Surrogate-model predictions

compound & symmetry & case & theory & result \\
\hline
α-aluminum oxide & R$\bar{3}$c & defect pair of a Si substitutional on Al and a Si substitutional on Al & ML-HSE06 & binding energy E$_b$ for neutral defects (positive means attraction) 2.34 eV \\
cubic boron arsenide & F$\bar{4}$3m & defect pair of interstitial Fe and interstitial Na & ML-HSE06 & binding energy E$_b$ for E$_F$ at midgap (positive means attraction) 0.25 eV \\
ordered Hf$_{0.5}$Zr$_{0.5}$O$_2$ & Pc & defect pair of a Mn substitutional on Zr and a Ti substitutional on Hf, ordered alloy phase & ML-HSE06 & binding energy E$_b$ for neutral defects (positive means attraction) 0.15 eV \\
2H-WSe2 & P63/mmc & Cu on W's site next to In on W's site & estimated HSE06 & binding energy E$_b$ for E$_F$ at the VBM (positive means attraction) 0.69 eV \\
baddeleyite-type hafnia & - & defect pair of a Sc substitutional on Hf and a Ta substitutional on Hf & ML-predicted HSE06 & binding energy E$_b$ for E$_F$ at the CBM (positive means attraction) -0.15 eV \\
4H-silicon carbide & - & defect pair of an In substitutional on Si and interstitial Co & ML-estimated HSE06 & binding energy E$_b$ for neutral defects (positive means attraction) 2.88 eV \\
rutile tin dioxide & P4$_2$/mnm & defect pair of a Sn-site vacancy and interstitial Be & ML-HSE06 & binding energy E$_b$ for E$_F$ at the CBM (positive means attraction) 5.41 eV \\
hexagonal La2O3 & P-3m1 & interstitial C next to interstitial N & ML-predicted HSE06 & binding energy E$_b$ for neutral defects (positive means attraction) 1.62 eV \\
α-gallium nitride & - & defect pair of an Ag substitutional on Ga and a C substitutional on N & ML-predicted HSE06 & binding energy E$_b$ for Ag$_{Ga}$[1-] + C$_{N}$[1-] ⇌ (Ag$_{Ga}$–C$_{N}$)[2-] (positive means attraction) 0.05 eV \\
hexagonal germania & - & defect pair of a P substitutional on Ge and a Se substitutional on O & ML-estimated HSE06 & binding energy E$_b$ for neutral defects (positive means attraction) 0.05 eV \\
silicon-I & - & defect pair of a substitutional Ge dopant and a substitutional Pt dopant & ML-predicted HSE06 & binding energy E$_b$ for Ge$_{Si}$[0] + Pt$_{Si}$[2+] ⇌ (Ge$_{Si}$–Pt$_{Si}$)[2+] (positive means attraction) 0.01 eV \\
zinc-blende gallium arsenide & - & defect pair of a B substitutional on Ga and interstitial N & ML-predicted HSE06 & binding energy E$_b$ for B$_{Ga}$[0] + N$_{i}$[1+] ⇌ (B$_{Ga}$–N$_{i}$)[1+] (positive means attraction) 0.62 eV \\
c-indium(III) oxide & - & defect pair of a S substitutional on O and interstitial H & ML-predicted HSE06 & binding energy E$_b$ for neutral defects (positive means attraction) 0.15 eV \\
2H-aluminum nitride & - & defect pair of a Zn substitutional on Al and interstitial Li & ML-HSE06 & binding energy E$_b$ for Zn$_{Al}$[0] + Li$_{i}$[1+] ⇌ (Zn$_{Al}$–Li$_{i}$)[1+] (positive means attraction) 0.3 eV \\
α-quartz silica & P3$_2$21 & defect pair of a B substitutional on Si and interstitial O & ML-HSE06 & binding energy E$_b$ for B$_{Si}$[1-] + O$_{i}$[2-] ⇌ (B$_{Si}$–O$_{i}$)[3-] (positive means attraction) -1.65 eV \\
monoclinic ZrO2 & P21/c & Mn on Zr's site next to Mo on Zr's site & ML-predicted HSE06 & binding energy E$_b$ for E$_F$ at the CBM (positive means attraction) -0.24 eV \\
beta-silicon nitride & - & defect pair of a Sr substitutional on Si and a N-site vacancy & ML-estimated HSE06 & binding energy E$_b$ for neutral defects (positive means attraction) 5.04 eV \\
B4 zinc oxide & - & defect pair of a Li substitutional on Zn and a Si substitutional on O & ML-estimated HSE06 & binding energy E$_b$ for Li$_{Zn}$[1-] + Si$_{O}$[4+] ⇌ (Li$_{Zn}$–Si$_{O}$)[3+] (positive means attraction) 3.2 eV \\
beta-Ga2O3 & C2/m & Cu on Ga's site next to Sn on Ga's site & ML-HSE06 & binding energy E$_b$ for Cu$_{Ga}$[2-] + Sn$_{Ga}$[1+] ⇌ (Cu$_{Ga}$–Sn$_{Ga}$)[1-] (positive means attraction) 0.88 eV \\